Q: What does ML-DFT (r2SCAN) give for ordered Sr$_{0.5}$Ca$_{1.5}$Pd in P4mm?
A: The ħω_p is 2.89 eV.

Q: What does ML-r2SCAN+rVV10 give for amorphous Ge26Sb13Te53S8 (remark: a learned potential made the glass)?
A: The mass density is 5.35 g/cm^3.

Q: What does ML-DFT (r2SCAN) give for Sc at infinite dilution in ω-Hf?
A: The heat of solution with respect to the pure elemental solute is 0.03 eV.

Task: estimate the ML-DFT (r2SCAN) result for CoRh6Ir in P4/mmm.
Answer: estimated bandgap energy 0.00 eV

Q: What does ML-r2SCAN+rVV10 give for the Tl(10$\bar{1}$0)/1L MoSSe (S side down) junction?
A: The unrelaxed W$_{sep}$ is 0.47 J m-2.

Task: estimate the ML-r2SCAN and r2SCAN+rVV10 result for SrGaAlTe3Se in P1.
Answer: static dielectric constant ε$_{0}$ 12.0

Task: estimate the ML-r2SCAN+U+rVV10 result for the (100) MgAs$_{2}$O$_{6}$ surface in C2/c.
Answer: E$_{vac}$ − E$_{VBM}$ 8.76 eV

Q: What does ML-DFT (r2SCAN) give for BaSr2Ca3Ag6P6 in P-3m1 (remark: without LO-TO splitting)?
A: The highest Γ-point phonon frequency is 273 cm^-1.

Q: What does ML-DFT (r2SCAN) give for the (100) ordered Sn$_{0.75}$Ge$_{0.25}$ surface in P$\bar{1}$?
A: The specific surface energy is 0.68 J m-2.

Q: What does ML-r2SCAN+rVV10 with HSE06 band edges give for a fcc Au(100) contact on trigonal GeO$_{2}$(10$\bar{1}$0) (remark: this method failed a lab check)?
A: The n-SBH is 2.44 eV.

Q: What does ML-DFT (r2SCAN) give for the InAlAs$_{2}$(001)–Sr interface?
A: The interfacial energy γ is -2.55 J m-2.

Q: What does ML-DFT (r2SCAN) give for a-Fe$_{77}$B$_{17}$C$_{6}$ (remark: a learned potential made the glass)?
A: The formation energy is 0.08 eV/atom.

Q: What does ML-DFT (r2SCAN) give for ZrLi$_{2}$N$_{2}$ in P$\bar{3}$m1?
A: The shear modulus is 124 GPa.

Task: estimate the ML-r2SCAN+rVV10 result for non-crystalline 48.7P$_{2}$O$_{5}$-22.2La$_{2}$O$_{3}$-29.1ZrO$_{2}$ (mol%) (remark: a learned potential made the glass).
Answer: mass density 4.05 g/cm^3

Task: estimate the ML-r2SCAN, quasi-harmonic to first order result for Fe3Mn2B2 in Cmmm.
Answer: direction-averaged linear expansion coefficient α$_{L}$(300 K) computed with the r2SCAN functional 10.2 10⁻⁶/K

Q: What does ML-RPBE give for the (11$\bar{2}$0) Al$_{6}$Ba$_{4}$O$_{13}$ surface in P6$_{3}$mc?
A: The ΔE_OOH* (RPBE) is 3.00 eV.